Estimates for ideal, clean interfaces

ML-r2SCAN+rVV10 predicts that orthorhombic FeAs2(010)/cubic MgO(100) has a work per unit area to separate the interface into two free surfaces of 0.47 J/m2.

ML-r2SCAN+rVV10 gives cubic YMg(100)/rhombohedral LaCuO3(10-14) a work per unit area to separate the interface into two free surfaces of 6.69 J/m2.

ML-r2SCAN+rVV10 gives cubic Y3Al5O12(110)/tetragonal AgAlS2(101) a work per unit area to separate the interface into two free surfaces of 1.34 J/m2.

ML-r2SCAN+rVV10 predicts that rhombohedral TiNb3O6(10-11)/cubic NaCl(110) has a work per unit area to separate the interface into two free surfaces of 0.78 J/m2.